Crystal  Symmetry  Case  Method  Remark  Result
Ca2As  I4/mmm  -  ML-r²SCAN+rVV10  without LO-TO splitting  highest Γ-point phonon frequency 250 cm⁻¹
TiO2  Pbcn  I on O's site  ML-r²SCAN with HSE06 band edges  further charges may be stable  (+1/0) level relative to the valence band maximum 3.74 eV
WIn2O6 (1 0 0) surface  P42/mnm  from the bulk band edges  ML-DFT-HSE06  -  valence band maximum below the vacuum level 8.97 eV
Os2RhGa  Fm-3m  (110) surface  ML-DFT-r2SCAN  -  workfunction 4.94 eV
BeTiN (11-28) surface  P63/mmc  -  ML-DFT-r2SCAN  -  workfunction 3.57 eV
amorphous Si0.77P0.19Hf0.04O2.1  -  -  ML-r²SCAN+rVV10  a learned potential made the glass  Young's modulus E 64 GPa
CoBa6Si3As3P4  P-1  hydrogen interstitial defect (H_i)  an ML model of the study of a defect (r²SCAN+rVV10, against HSE06's band edges)  further charges may be stable  defect formation energy at mid-gap under the most favorable growth conditions 0.84 eV
RuCo3Sr6O12  R32  -  ML-r²SCAN+U  -  shear modulus 61 GPa
HfO2–crystalline MoZnC2 interface  -  -  ML-DFT-r2SCAN  a learned potential made the glass  ideal work of separation with unrelaxed surfaces 1.84 J m⁻²
Ru2WTa3  P4/mmm  W–Ru antisite pair, charge: 0  ML-DFT-r2SCAN  -  swap energy ΔE_swap for two nearby atoms 0.00 eV
NaAc(HfN2)2  P42/mcm  -  ML-DFT-r2SCAN  -  effective mass of electrons 0.36 m_0
GaInAl3P5  Imm2  for T = 300 K  ML-DFT-r2SCAN  -  isotope-pure lattice thermal conductivity (LTC) 32.2 W/mK
GeSbS3  P-31m  neutral vacancy on the germanium sublattice (V_Ge), Ge-rich growth conditions  ML-r²SCAN+rVV10  -  formation energy 1.20 eV
Pd2TlO3  R-3m  -  ML-DFT-HSE06  -  predicted E_gap 1.63 eV
Sr4V4Rh15  P63cm  -  ML-r²SCAN+rVV10  -  ΔEf -0.34 eV per atom
Zr(0001)/Sc2O3(110) interface  -  -  ML-r²SCAN+rVV10 with HSE06 band edges  -  electron barrier height 1.22 eV